Output of a DFT surrogate for materials that may not exist (not calculations)

Calculations on a rutile IrO₂(101) contact to orthorhombic As₂SO₆(001) with ML-r²SCAN+rVV10 with HSE06 band edges (remark: this method failed a lab check) yield a φBn of 3.4 eV.

Calculations on a (101̄4)-oriented surface of ScBi₃Al₂ (P6₃/mmc) with ML-r2SCAN yield a surface energy of 0.4 J/m2.